Estimates, from a fitted model

# ML-estimated volume per atom [Å³]; ML-estimated compression modulus [GPa]
LiH₆Al₄N₆Cl: 11.2 47.0
Rb₂HgIr₃Pd₃F₂₂: 15.0 32.8
Al₀.₂Dy₂Ge₂Ho₀.₈: 23 80
V2As2PbO14: 14.5 35.7
InHg₄As₁.₃₈Br₄.₆₂: 30 22.2
Rb₃Ta₃Te₁₁: 34 23.7
NaDyAs₄O₁₂: 13.5 72
Nd₂MgSnO₆: 12.6 154
CuH6ClN2: 10.5 20.3
OH4HgCl3: 16.7 12.5
LaB₂BrO₄: 14.2 74
MgAsH₄C₆NO₅: 11.0 23.2
La₃Se₄I: 29 54
Ag₂HfF₆: 13.7 57
RbLi₂BO₃: 12.5 45.7
SrVHO₅: 12.7 58
CdH₁₂C₄N₂Cl₄I₄: 17.6 9.3
Ho₃Mn₃SiPt₂: 19.0 104
YbB₂Os₃: 13.1 269
Pr₆Fe₁₃In: 18.3 79
KFe₁₁O₁₇: 11.0 172
CdWS4: 24 27.8
Cr0.1Mn0.9P: 12.9 124
(NH₄)₂SnF₆: 8.8 21.7
CdSe₃Br: 27 26.4
Ti0.92Si0.08N: 9.6 296
Fm-3m Ni0.99Au0.01: 11.0 187
Ca₃O₂IBr: 22 38.7
La₂SbN: 27 73
Co₄.₄Pd₀.₆Zn₈: 13.2 133
P4/mbm La₂InGe₂: 26 60
TlSi5N7O2: 12.6 121